ML estimates for materials that may not exist

Within ML-r²SCAN, orthorhombic Ca3Ag2Zn (Cmmm, no. 65) is found to have a unscreened plasma energy of free electrons of 5.83 eV.